Surrogate-model predictions

Within ML-r2SCAN+rVV10, the ZnAl2Te4 (100)/InGaO3 (11-20) interface is found to have a work of separation W_sep of 0.65 J/m².
Within ML-r2SCAN+rVV10, the hexagonal NbN (10-12)/CsAuCl3 (112) interface (remark: this method failed a lab check: work of separation) is found to have a work of separation W_sep of 2.67 J/m².
Within ML-r2SCAN+rVV10, the Os (10-10)/Ti2O (01-11) interface is found to have a work of separation W_sep of 5.08 J/m².
the VFeSb (100)/NaCl (100) interface was studied in ML-r2SCAN+rVV10, where its work of separation W_sep equals 0.66 J/m².
the K (100)/HfSi (210) interface was studied in ML-r2SCAN+rVV10, where its work of separation W_sep equals 0.73 J/m².
the CuS2 (110)/Nb4AlC3 (0001) interface was studied in ML-r2SCAN+rVV10, where its work of separation W_sep equals 4.33 J/m².
Within ML-r2SCAN+rVV10, Fd-3m LaPt2(110) on Fm-3m Na2O(110) (remark: this method failed a lab check: work of separation) is found to have a work of separation W_sep of 1.61 J/m².
Within ML-r2SCAN+rVV10, the LiTl (110)/cubic CdS (100) interface (remark: this method failed a lab check: work of separation) is found to have a work of separation W_sep of 1.04 J/m².
the TiN (100)/V2AlC (0001) interface was studied in ML-r2SCAN+rVV10, where its work of separation W_sep equals 3.16 J/m².
Within ML-r2SCAN+rVV10, Pm-3n Nb3Ge(110) on Pm-3m HoHg(100) is found to have a work of separation W_sep of 3.32 J/m².
Within ML-r2SCAN+rVV10, Fm-3m YB12(111) on I4/mcm CoSn2(100) is found to have a work of separation W_sep of 2.26 J/m².
Im-3m Cs(100) on I4/mmm Ba3In2O6(001) was studied in ML-r2SCAN+rVV10 (remark: this method failed a lab check: work of separation), where its work of separation W_sep equals 0.39 J/m².